Surrogate-model predictions

Fm-3m Al(111) on P21/m Nb2Se3(10-1)
functional: estimated r2SCAN+rVV10
work of separation: 0.68 J/m²

Cu3Sn(100)/PtCoO2(0001) junction
functional: estimated r2SCAN+rVV10
work of separation: 4.98 J/m²

Mo(110)/ZrW2(100) junction
functional: estimated r2SCAN+rVV10
work of separation: 5.36 J/m²

Ir(110)/SrPd5(0001) junction
functional: estimated r2SCAN+rVV10
work of separation: 4.36 J/m²